Formula; Theory; Remark; Φ_Bn [eV]
P6/mmm TaB2(10-12) on Ibam SiS2(100); ML-r²SCAN+rVV10 with HSE06 band edges; this method failed a lab check; 1.50